These calculated values have been blurred a little, so none is exact.

Estimated average segregation energy per defect for a Σ3(112) grain boundary in Mo with O in hole 2 and O for its tight atom, in a 2-fold cell (approximate r2SCAN): about -1.9 eV.
The table lists the approximate r2SCAN W_sep (unrelaxed) for amorphous Al2O3 with a PtSi metal gate (remark: a learned potential made the glass) as 1.2 J/m².
The approximate r2SCAN+rVV10 with HSE06 band edges prediction for the CBO (WSi2N4 − MoSi2N4) of the WSi2N4/MoSi2N4 vdW heterojunction is 0.6 eV.
Approximate PBE0 | the (N_O + V_O) complex in polar orthorhombic hafnium oxide (Pca21) (remark: N_O–v_O(+6) may not be converged; a level of N_O–v_O may be missing) | pair binding energy for N_O⁴⁺ + V_O²⁺ → (N_O–V_O)⁶⁺ (isolated defects minus complex) | about -0.43 eV
If you need the pair binding energy for neutral pair from neutral constituents (isolated defects minus complex) for the (In_Si + Pt_Si) complex in silicon (Si), approximate HSE06 gives 1.2 eV.
Modelling the (F_O + Si_Ge) complex in rutile germanium dioxide with approximate r2SCAN, one finds that the ΔE relative to the closest pair (lowest found, q = +1, d = 3.93 Å) is about 0.21 eV.
Q: What is the approximate r2SCAN segregation energy from bulk Si0.5Ge0.5 for F (interstitial) at the boundary between the Si0.5Ge0.5 layer and the underlying Ge(001) (1.55×10¹⁴ cm⁻²) (remark: the alloy is an ordered stand-in)? A: about -0.15 eV.
As for the BN/Mo0.5W0.5S2 vdW heterojunction (remark: this method failed a lab check: barrier for holes), the VBO (Mo0.5W0.5S2 − BN) with approximate r2SCAN+rVV10 with HSE06 band edges comes out at about 0.40 eV.
